Predictions of a model fitted to DFT

We ran ML-r2SCAN+rVV10 on a learned potential's paths on Te interstitial migration in Cd7BeTe8 (space group F-43m, no. 216) (path: the easiest) and found that its migration barrier is 0.2 eV.
We ran ML-HSE06 on a learned potential's paths on B migration by the interstitial mechanism in RbSrBO3 (space group P63/mmc) (charge: 2, path: the easiest) and found that its migration barrier is 0.7 eV.
When O interstitial migration in disodium tungstate (Na2WO4) (space group C2/c, no. 15) (path: the easiest) is calculated with ML-HSE06 on a learned potential's paths, the migration barrier is 0.6 eV.
We ran ML-r2SCAN on a learned potential's paths on Ni vacancy hopping in Mg2Ni3P (space group R-3m, no. 166) (path: the easiest) and found that its migration barrier is 1.4 eV.
We ran ML-HSE06 on a learned potential's paths on Y migration by the vacancy mechanism in Y4Zr3O12 (space group P-1) (charge: 3, path: the easiest) and found that its migration barrier is 2.8 eV.
When Al interstitial migration in Zn2Al3 (space group P-3m1, no. 164) (path: the easiest) is calculated with ML-r2SCAN on a learned potential's paths, the migration barrier is 0.2 eV.
We ran ML-r2SCAN+U+rVV10 on a learned potential's paths on vanadium vacancy hopping in Rb2VIBr5 (space group Imm2, no. 44) (ion charge: 1, path: the easiest) and found that its migration barrier is 1.0 eV.
When La migration by the vacancy mechanism in La2Te3 (space group Fddd) (charge: 3, path: the easiest) is calculated with ML-HSE06 on a learned potential's paths, the migration barrier is 1.2 eV.
We ran ML-HSE06 on a learned potential's paths on Na vacancy hopping in C4H12NaNS5 (space group Cc, no. 9) (ion charge: 1, path: the easiest) and found that its migration barrier is 0.5 eV.
We ran ML-r2SCAN on a learned potential's paths on B vacancy hopping in YMg2B4PdRh4 (space group P-3m1, no. 164) (path: the easiest) and found that its migration barrier is 2.1 eV.
When F migration by the vacancy mechanism in Ba3La(SiP2)2F5 (space group Cm) (charge: -1, path: the easiest) is calculated with ML-HSE06 on a learned potential's paths, the migration barrier is 0.9 eV.
When Co migration by the vacancy mechanism in MnCoCuGe2 (space group P3m1) (path: the easiest) is calculated with ML-r2SCAN on a learned potential's paths, the migration barrier is 1.5 eV.
When La interstitial migration in La3Sc5O12 (space group Ia-3d, no. 230) (ion charge: 3, path: the easiest) is calculated with ML-r2SCAN on a learned potential's paths, the migration barrier is 1.6 eV.
We ran ML-r2SCAN on a learned potential's paths on Ag vacancy hopping in Ag2SiSe3 (space group P21/c, no. 14) (ion charge: 1, path: the easiest) and found that its migration barrier is 0.2 eV.
When Al vacancy hopping in Al2C (space group P-3m1, no. 164) (path: the easiest) is calculated with ML-r2SCAN on a learned potential's paths, the migration barrier is 0.8 eV.
We ran ML-r2SCAN on a learned potential's paths on N migration by the vacancy mechanism in AsPN2 (space group P3m1) (charge: -3, path: the easiest) and found that its migration barrier is 1.3 eV.
We ran ML-r2SCAN on a learned potential's paths on Ca vacancy hopping in CaAl2O(BO3)2 (space group R-3c, no. 167) (ion charge: 2, path: the easiest) and found that its migration barrier is 3.4 eV.
We ran ML-r2SCAN on a learned potential's paths on Sn migration by the interstitial mechanism in Zr2ScSn2 (space group Immm) (path: the easiest) and found that its migration barrier is 0.7 eV.
When O vacancy hopping in Sr3SmIrO6 (space group R-3c, no. 167) (ion charge: -2, path: the easiest) is calculated with ML-HSE06 on a learned potential's paths, the migration barrier is 1.1 eV.
We ran ML-r2SCAN on a learned potential's paths on Na vacancy hopping in Cs2NaP3O9 (space group P213, no. 198) (ion charge: 2, path: the easiest) and found that its migration barrier is 0.9 eV.
We ran ML-r2SCAN on a learned potential's paths on Pd vacancy hopping in SrPdPt2 (space group R-3m, no. 166) (path: the easiest) and found that its migration barrier is 1.7 eV.
We ran ML-r2SCAN+rVV10 on a learned potential's paths on S interstitial migration in magnesium sulphide (MgS) (space group P63mc, no. 186) (path: the easiest) and found that its migration barrier is 0.6 eV.
When Cd interstitial migration in SnCd7Te8 (space group F-43m, no. 216) (ion charge: 2, path: the easiest) is calculated with ML-r2SCAN+rVV10 on a learned potential's paths, the migration barrier is 0.5 eV.
We ran ML-r2SCAN on a learned potential's paths on Nb vacancy hopping in ZrNb (space group Fm-3m, no. 225) (path: the easiest) and found that its migration barrier is 0.6 eV.
We ran ML-r2SCAN on a learned potential's paths on Bi migration by the vacancy mechanism in Nb2Ru2BiAs (space group Pm) (path: the easiest) and found that its migration barrier is 1.7 eV.
When Mo interstitial migration in Mo3Zn (space group I4/m, no. 87) (path: the easiest) is calculated with ML-r2SCAN on a learned potential's paths, the migration barrier is 0.3 eV.
We ran ML-r2SCAN+rVV10 on a learned potential's paths on Te vacancy hopping in silicon ditelluride (SiTe2) (space group R3m, no. 160) (path: the easiest) and found that its migration barrier is 0.7 eV.
When Ba interstitial migration in orthorhombic antiperovskite Ba3SiO (ion charge: 2, path: the easiest) is calculated with ML-r2SCAN+rVV10 on a learned potential's paths, the migration barrier is 0.1 eV.
When Se vacancy hopping in Mg3TeSe2 (space group P-3m1, no. 164) (path: the easiest) is calculated with ML-r2SCAN on a learned potential's paths, the migration barrier is 1.6 eV.
We ran ML-r2SCAN+rVV10 on a learned potential's paths on Sn migration by the interstitial mechanism in NbRhSn (space group F-43m) (path: the easiest) and found that its migration barrier is 1.1 eV.
When Ba migration by the interstitial mechanism in Ba12RhNi5 (space group C2/m) (path: the easiest) is calculated with ML-r2SCAN+rVV10 on a learned potential's paths, the migration barrier is 0.4 eV.
We ran ML-r2SCAN on a learned potential's paths on vanadium vacancy hopping in CrV3 (space group Fm-3m, no. 225) (path: the easiest) and found that its migration barrier is 0.7 eV.